Estimated by a model fitted to DFT

| Crystal | Space group | System | Method | Result |
|---|---|---|---|---|
| zinc-blende AlAs | F-43m | Se substituting for As and one Te atom in place of a host As atom side by side | surrogate HSE06 | neutral binding energy -0.17 eV |
| zinc-blende CdTe | F-43m | V_Te vacancy beside fluorine at a tellurium site | estimated HSE06 | energy released by the reaction F_Te(+1) + v_Te(+2) → F_Te–v_Te(+3) -0.13 eV |
| Hf0.5Zr0.5O2 in hafnia's polar orthorhombic form, with Hf and Zr in alternate (001) planes | - | complex of the Mg_Hf substitutional defect and substitutional Se on the O site at nearest-neighbour separation | ML-predicted HSE06 | binding energy (attraction positive) for Mg_Hf(0) + Se_O(+4) → Mg_Hf–Se_O(+4) 3.91 eV |
| Cu2O | Pn-3m | nearest-neighbour pair of substitutional Zn on the Cu site and the Ag_Cu substitutional defect | surrogate HSE06 | binding energy associated with Ag_Cu(0) + Zn_Cu(0) → Ag_Cu–Zn_Cu(0) 0.15 eV |
| InGaZnO4 | P2/m | extra F atom between lattice sites as a nearest neighbour of K substituting for Ga, an ordered alloy | surrogate HSE06 | pair binding energy at total charge -2 0.83 eV |
| α-Al2O3 | - | Cr_i interstitial beside Sn on the Al site | ML-estimated HSE06 | association energy for Sn_Al(-1) + Cr_i(-1) → Sn_Al–Cr_i(-2) 0.71 eV |
| hafnon, HfSiO4 | - | Ga on Si's site next to Lu on Hf's site | ML-estimated HSE06 | binding energy of the complex formed via Ga_Si(+1) + Lu_Hf(0) → Ga_Si–Lu_Hf(+1) 0.41 eV |
| β-Ga2O3 | - | interstitial Ga next to interstitial K | ML-predicted HSE06 | binding energy at E_F = the conduction band's bottom -0.17 eV |
| zinc-blende GaAs | F-43m | Be in place of one Ga atom next to substitutional Na on the Ga sublattice | estimated HSE06 | binding energy (positive if they attract) (Fermi level at the conduction band's bottom) -0.48 eV |
| HfO2 | Pca21 | Mo on Hf's site next to Sc on Hf's site | ML-predicted HSE06 | pair binding energy at total charge +1 0.45 eV |
| C | Fd-3m | P_C-Li_i complex | surrogate HSE06 | stabilization energy of the pair in P_C(0) + Li_i(0) → P_C–Li_i(0) 2.61 eV |
| germanium | - | nearest-neighbor pair of a chlorine atom at an interstitial site and gallium at a germanium site | surrogate HSE06 | neutral binding energy 1.32 eV |
| rutile SnO2 | P42/mnm | Be on the Sn site paired with Zn in place of one Sn atom | ML-predicted HSE06 | binding energy (positive if they attract) (Be_Sn(-1) + Zn_Sn(-2) → Be_Sn–Zn_Sn(-3)) -0.1 eV |
| 4H-SiC | - | extra H atom between lattice sites adjacent to In substituting for C | surrogate HSE06 | binding energy (Fermi level at the conduction band's bottom) -0.29 eV |
| wurtzite AlN | P63mc | Mn on Al's site next to interstitial Li | estimated HSE06 | charge-conserving binding energy for Mn_Al(+1) + Li_i(+1) → Mn_Al–Li_i(+2) -0.36 eV |
| Si2N2O | Cmc21 | 1NN complex of a single Sc atom replacing Si with a single Sc atom replacing Si | estimated HSE06 | binding energy (positive if they attract) (Sc_Si(0) + Sc_Si(+1) → Sc_Si–Sc_Si(+1)) 0.82 eV |
| 3C-GaP | - | single Be atom replacing Ga next to H at an interstitial site | ML-predicted HSE06 | complex binding energy for total charge -2 -0.24 eV |
| beta-Si3N4 | P63/m | substitutional Ca on the Si site directly beside the K_i defect | ML-estimated HSE06 | binding energy, neutral complex from neutral partners 5.52 eV |
| wurtzite GaN | P63mc | potassium atom occupying a gallium site next to an extra, interstitial beryllium atom | ML-estimated HSE06 | binding energy of the complex formed via K_Ga(0) + Be_i(+2) → K_Ga–Be_i(+2) 1.07 eV |
| wurtzite BeO | - | tantalum substituting for beryllium beside bromine substituting for oxygen | ML-predicted HSE06 | binding energy for E_F pinned at the valence band's top -2.11 eV |
| low quartz (SiO2) | - | Zr in place of one Si atom next to interstitial C | ML-predicted HSE06 | binding energy (positive if they attract) (Fermi level at mid-gap) 0.72 eV |
| rutile (TiO2) | - | Ga_O-W_Ti complex | ML-HSE06 | binding energy for Ga_O(-1) + W_Ti(+2) → Ga_O–W_Ti(+1) 0.82 eV |
| bulk 2H-MoS2 | - | B_Mo-W_Mo complex | ML-predicted HSE06 | fixed-charge binding energy for B_Mo(-2) + W_Mo(0) → B_Mo–W_Mo(-2) -0.07 eV |
| wurtzite ZnO | P63mc | one Li atom in place of a host Zn atom adjacent to the Mn-on-Zn substitution | surrogate HSE06 | association energy for Li_Zn(-1) + Mn_Zn(+1) → Li_Zn–Mn_Zn(0) 0.65 eV |
| rhombohedral LaAlO3 | - | B on La's site next to La on O's site | estimated HSE06 | binding energy of the complex formed via B_La(0) + La_O(+1) → B_La–La_O(+1) 3.09 eV |
| α-CaF2 | - | pair made of a Cd-on-Ca substitution and vanadium at an interstitial site | ML-predicted HSE | pairing energy for Cd_{Ca}^{×} + vanadium_{i}^{••} → (Cd_{Ca}–vanadium_{i})^{••} (isolated defects minus complex) 0.38 eV |
| α-quartz GeO2 | P3121 | Be at a Ge site paired with S replacing an O atom | ML-estimated HSE06 | pair binding energy for a Fermi level at the host's own trapped hole's level 4.82 eV |
| periclase (MgO) | - | nearest-neighbor pair of an extra, interstitial Cr atom and Al substituting for Mg | ML-predicted HSE06 | defect-pair binding energy for Al_Mg(+1) + Cr_i(0) + e⁻ → Al_Mg–Cr_i(0) 0.62 eV |
| silicon | - | Ag_Si-Cl_i complex | ML-HSE06 | complex binding energy for total charge +1 0.87 eV |
| baddeleyite (ZrO2) | - | Ta-on-Zr substitution paired with Se on the O sublattice at nearest-neighbour distance | ML-estimated HSE06 | fixed-charge binding energy for Se_O(+2) + Ta_Zr(+1) → Se_O–Ta_Zr(+3) -0.29 eV |
| bixbyite In2O3 | Ia-3 | As on O's site next to W on In's site | estimated HSE06 | binding energy (positive if they attract) (between neutral defects) 2.58 eV |
| bulk hexagonal BN | - | C in place of one B atom next to Li replacing a B atom | estimated HSE06 | complex binding energy with E_F at the valence band's top 0.4 eV |